Output of a DFT surrogate for materials that may not exist:

- Mg1 O2 Sr1 in #8: ML-hybrid DFT (HSE06) electronic part of the relative permittivity (ε$_{el}$) 3.07
- C$_{10}$H$_{10}$OS in #2: ML-HSE06, on the structure from r2SCAN+U ion-clamped dielectric constant from the HSE06 hybrid functional 3.03
- K1 La1 Mg1 O3 in #15: ML-r2SCAN0 electronic part of the relative permittivity (ε$_{el}$) 3.01
- Ba3 Cl2 Ho2 O5 in #141: ML-DFT (PBEsol) electronic part of the relative permittivity (ε$_{el}$) 3.95
- TbAgTe2 in P-421m: ML-HSE06, on the structure from r2SCAN+rVV10 ion-clamped dielectric constant from the HSE06 hybrid functional 9.3
- B1 Ga1 Sb2 in #115: ML-HSE06, on the structure from HSEsol ion-clamped dielectric constant from the HSE06 hybrid functional 13.4
- B5 Ba1 Ca1 Li1 O10 in #2: ML-DFT (r2SCAN) electronic part of the relative permittivity (ε$_{el}$) 2.66
- Au1 I1 Se1 V1 in #26: ML-HSEsol electronic part of the relative permittivity (ε$_{el}$) 7.81
- Ba1 F6 Ni1 V1 in #149: ML-hybrid DFT (HSE06) electronic part of the relative permittivity (ε$_{el}$) 2.18
- Cu2 Ga2 O14 W3 in #41: ML-hybrid DFT (HSE06) electronic part of the relative permittivity (ε$_{el}$) 4.36
- SrAs2Al2O7 in R32: ML-DFT (r2SCAN) electronic part of the relative permittivity (ε$_{el}$) 2.90
- LiAlC in R-3m: ML-DFT (r2SCAN) electronic contribution to the dielectric constant from r2SCAN 6.72
- NiPO4·H2O in C2/c: ML-hybrid DFT (HSE06) electronic part of the relative permittivity (ε$_{el}$) 2.99
- Ga1 Li1 O4 Si1 in #146: ML-hybrid DFT (HSE06) electronic part of the relative permittivity (ε$_{el}$) 2.58
- F3 H1 Tl2 in #71: ML-DFT (r2SCAN) electronic part of the relative permittivity (ε$_{el}$) 3.33
- Al6 Cd5 O14 in #36: ML-DFT (r2SCAN) electronic part of the relative permittivity (ε$_{el}$) 3.35